* Ta(110) on ζ-Fe2N-structured Mo2C(111): ML-r2SCAN+rVV10 (remark: this method failed a lab check) work of separation 4.55 J/m²
* CaSnO3/SrSnO3 on NdScO3(001): an ML model of a dielectric-dependent hybrid with spin–orbit coupling (remark: this method failed a lab check) electron barrier from the first layer into the second -0.26 eV
* BiScO3 in P3m1, trigonal: ML-r2SCAN static dielectric constant 30.8
* ReTa2H in I-4m2, tetragonal, (105) facet: ML-r2SCAN surface energy 2.76 J/m2
* Ir4MnSn2Ge3 in P-4m2, tetragonal: ML-r2SCAN plasma frequency 2.72 eV
* film of ZrBi on In2AsP(001): ML-r2SCAN interface energy -0.13 J/m²
* a-Te0.33As0.28Se0.24Sb0.15: an ML model of a learned potential density 5.20 g/cm³
* Cr2Tl4SiTe8Se4 in P21/m, monoclinic: ML-r2SCAN+rVV10 formation energy -0.32 eV/atom
* MgGa4Ir2Co3 in R-3m, rhombohedral, (10-110) facet: ML-r2SCAN adsorption energy of H by r2SCAN -0.84 eV
* amorphous gallium silicon oxynitride (Ga0.6Si0.4O1.411N0.192): ML-r2SCAN (remark: a learned potential made the glass) formation energy -2.35 eV/atom
* Bi6Ag3Tl2KO12 in C2/m, monoclinic: ML-r2SCAN+rVV10 hole mass 1.95 m_e
* Nb8Si11As5 in P4/mmm, (001) surface: ML-RPBE adsorption energy of N by RPBE 0.78 eV